A fitted model's guesses (not first-principles results):

When Fe–Mo–W–Ta glass (43 at.% Fe, 32 at.% Mo, 16 at.% W and 9 at.% Ta) is calculated with ML-DFT-r2SCAN (remark: a learned potential made the glass), the density (d) is 11.72 g/cm^3.
When the (120) surface of W4Si2C (Pbam) is calculated with ML-DFT-r2SCAN, the surface energy per unit area is 2.50 J m-2.